A fitted model's guesses for possibly hypothetical materials (not simulated directly)

## a-AlSiHfOxNy (Al:Si:Hf = 52:28:20, O:N = 84:16)
ML-r²SCAN results
remark: a learned potential made the glass
static dielectric constant: 9.7